Machine-learning estimates for known or invented materials (not simulated directly):

[ML-r2SCAN+U+rVV10 and HSE06] erbium(III) chloride (ErCl₃) (#148): static dielectric constant ε0 = 5.58
[ML-r2SCAN and HSE06] Dy₄SiGeO₁₀ (#5): static dielectric constant ε0 = 13.1
[ML-r2SCAN and r2SCAN+rVV10] SrScCuTe₂Se (#63): static dielectric constant ε0 = 19.2
[ML-r2SCAN and r2SCAN+rVV10] Sc2Te2SeS3 (P1): static dielectric constant ε0 = 24.7
[ML-r2SCAN+U and HSE06] CsBa₂PuO₅ (#71): static dielectric constant ε0 = 16.6
[ML-r²SCAN] InGePaO₆ (#9): static dielectric constant ε0 = 19.3
[ML-r²SCAN] Sr2MgWO6 (I4/m): static dielectric constant ε0 = 21.1
[ML-PBE0] NaErO₂ (#122): static dielectric constant ε0 = 7.8
[ML-r2SCAN+U and HSE06] Mo₂(PO₄)Cl (#14): static dielectric constant ε0 = 7.6
[ML-r²SCAN] magnesium germanium nitride (MgGeN₂) (#122): static dielectric constant ε0 = 8.7
[ML-r2SCAN and r2SCAN+rVV10] PaHTeS (R3m): static dielectric constant ε0 = 20.9
[ML-r2SCAN+U+rVV10 and HSE06] KGaCl4 (Pnna): static dielectric constant ε0 = 5.00
[ML-r²SCAN] Mg₃Ti₂O₇ (#36): static dielectric constant ε0 = 52.2
[ML-HSE06] Y2Ti4SO14 (P-31c): static dielectric constant ε0 = 27.1
[ML-r²SCAN] GaInO₃ (#225): static dielectric constant ε0 = 16.8
[ML-r²SCAN] NiMn2Te2 (Ibam): static dielectric constant ε0 = 20.2
[ML-r²SCAN] Ba2CaSi4B2O14 (I-42m): static dielectric constant ε0 = 7.8
[ML-r²SCAN] Mg2TaN3 (C2/c): static dielectric constant ε0 = 17.8
[ML-r²SCAN] Hf₉Ti₃Mo₁₂AuO₄₉ (#119): static dielectric constant ε0 = 28.4
[ML-PBEsol+U] barium hexafluorogermanate (BaGeF₆) (#148): static dielectric constant ε0 = 8.3
[ML-r2SCAN and HSE06] GdAgOSe (#129): static dielectric constant ε0 = 21.5
[ML-r²SCAN] Pu₂BAsO₈ (#81): static dielectric constant ε0 = 17.1
[ML-r²SCAN] Ca₂Be₃Zn₂S₇ (#115): static dielectric constant ε0 = 10.2
[ML-r²SCAN] K2UO4 (I4/mmm): static dielectric constant ε0 = 11.5